Predictions of a model fitted to DFT for real and hypothetical materials (not first-principles results)

Ca4NpSe5 (I4/mmm) | ML-DFT (r2SCAN) | plasma energy 1.64 eV
InGaSb2(001) (P-4m2) [zincblende (100)]/NbRuSb(110) (F-43m) | ML-r2SCAN+rVV10 (remark: this method failed a lab check) | interface separation energy 1.84 J/m2
Y3Cu4In4 (Immm), (100) surface plane | ML-DFT (r2SCAN) | work function Φ 3.97 eV
β-AlGaO3/β-Al0.25In0.25Ga1.5O3 heterojunction on β-Sc2S3(001) | an ML model of a dielectric-dependent hybrid + SOC (remark: this method failed a lab check) | valence band offset ΔE_v (positive if lower in β-Al0.25In0.25Ga1.5O3) -0.13 eV
HfFe5B2 (Immm) | ML-r2SCAN+rVV10, from the Fermi surface | ⟨ω_p⟩ 3.97 eV
a-SiO2/(Tb,Te)O_x/a-HfO2 (Tb:Te = 75:25 in the interlayer) | ML-DFT (r2SCAN) (remark: a learned potential made the glass; this method failed a lab check; the HfO2 is largely crystalline) | threshold voltage shift -0.435 V
amorphous Ca61Si39 oxide | ML-DFT (r2SCAN) (remark: a learned potential made the glass) | DC dielectric constant 10.0
Li16GaAg12Ge3 (C2/m) | ML-DFT (r2SCAN) | predicted band gap 0.00 eV
face-centered cubic aluminium, La at infinite dilution | ML-DFT (r2SCAN) | heat of solution with respect to the pure elemental solute 0.45 eV
Ge/Ga0.0625Al0.9375As heterojunction on GaAs(001) | ML-HSE06 + SOC (remark: this method failed a lab check) | conduction band offset ΔE_c (positive if lower in Ge) 0.01 eV
Si0.1875Ge0.6875Sn0.125/Ge0.90625Si0.09375 heterojunction on Si(001) | ML-HSE06 + SOC (remark: this method failed a lab check) | valence band offset ΔE_v (positive if lower in Si0.09375Ge0.90625) 0.18 eV
fcc copper, Fe at infinite dilution | ML-DFT (r2SCAN) | heat of solution with respect to the pure elemental solute 0.73 eV
glassy Si6Bi52Ag42 | ML-DFT (r2SCAN) (remark: a learned potential made the glass) | DC dielectric constant 26.5
ScSbO4 (P2/c), (011) surface plane, from the bulk band edges | ML-DFT (r2SCAN) | ionization potential 7.16 eV
Ca4CdSe5 (R-3m) | ML-r2SCAN+rVV10 (remark: without LO-TO splitting) | top zone-centre optical mode 257 1/cm
Na3PaS4 (Cmmm), lithium atom occupying a protactinium lattice site, defect formation energy minimized over growth conditions | ML-r2SCAN+rVV10 with HSE06 band edges (remark: further charges may be stable) | formation energy ΔE_f with the Fermi level at the center of the bandgap 1.71 eV